Estimates for ideal, clean interfaces

We ran ML-estimated r2SCAN+rVV10 on the Ni (001)–Li2CO3 (001) interface (remark: this method failed a lab check: a work of adhesion's change between two substrates) and found that its W_sep is 0.6 J/m².

We ran ML-estimated r2SCAN+rVV10 on Fe (110) (Im-3m)/BeSe (110) (F-43m) (remark: this method failed a lab check: work of separation) and found that its W_sep is 1.49 J/m².

We ran ML-estimated r2SCAN+rVV10 on Imm2 Cu2GeTe3(010) on P-6m2 MoP(0001) and found that its W_sep is 2.75 J/m².

We ran ML-estimated r2SCAN+rVV10 on Ta (100) (Im-3m)/BaS (100) (Fm-3m) (remark: this method failed a lab check: work of separation) and found that its W_sep is 1.09 J/m².

We ran ML-estimated r2SCAN+rVV10 on BaPd (010) (Cmcm)/Au (110) (Fm-3m) and found that its W_sep is 1.93 J/m².

We ran ML-estimated r2SCAN+rVV10 on TaRu (110) (P4/mmm)/MoO2 (100) (P4_2/mnm) and found that its W_sep is 3.36 J/m².

We ran ML-estimated r2SCAN+rVV10 on TiN (100) (Fm-3m)/PdSi (111) (Pnma) and found that its W_sep is 1.44 J/m².

We ran ML-estimated r2SCAN+rVV10 on Pd4Se (001) (P-42_1c)/PrCd (100) (Pm-3m) and found that its W_sep is 4.08 J/m².

When ZnS (110) (F-43m)/ZnAs2 (100) (P2_1/c) is calculated with ML-estimated r2SCAN+rVV10, the W_sep is 0.33 J/m².

When the RuAl (110)–N-terminated ε-TaN-type TaN (11−21) interface is calculated with ML-estimated r2SCAN+rVV10 (remark: this method has passed no lab check, and failed one on pairs that react), the W_sep is 3.32 J/m².

We ran ML-estimated r2SCAN+rVV10 on Ti2AlN (10-10) (P6_3/mmc)/ZrTe (11-20) (P-6m2) and found that its W_sep is 1.3 J/m².

We ran ML-estimated r2SCAN+rVV10 on Pd2Si (0001) (P-62m)/TiAl3 (112) (I4/mmm) and found that its W_sep is 3.1 J/m².

When P4/mbm Mo3B2(100) on Fd-3m LiZn(111) is calculated with ML-estimated r2SCAN+rVV10, the W_sep is 2.88 J/m².

When Nb(110) on Ni2Si(101) (Co2Si structure) is calculated with ML-estimated r2SCAN+rVV10 (remark: this method has passed no lab check, and failed one on pairs that react), the W_sep is 4.43 J/m².

We ran ML-estimated r2SCAN+rVV10 on Ti3SiC2 (10-12) (P6_3/mmc)/Na (100) (Im-3m) and found that its W_sep is 1.15 J/m².

When MgCu2 (100) (Fd-3m)/Ti6O (10-10) (P-31c) is calculated with ML-estimated r2SCAN+rVV10, the W_sep is 3.72 J/m².